ZrIrBi (space group F-43m) | ML-HSE06 | predicted VBM–CBM gap 0.95 eV
AlNbO4 (space group P2/c) | ML-evGW0 | predicted VBM–CBM gap 5.46 eV
Ce2BaS3 (space group P-3m1, trigonal) | ML-HSE06 | predicted VBM–CBM gap 0.00 eV
Ge2Te3 (space group P-1, triclinic) | ML-HSE06 | predicted VBM–CBM gap 1.41 eV